Estimated by a model fitted to DFT

We ran ML-HSE on an interstitial chromium atom neighboring sulfur at the oxygen position in monoclinic HfO2 [P21/c, monoclinic] (remark: shallow levels aren't counted) and found that its (+/0) level relative to the valence band maximum is 3.65 eV.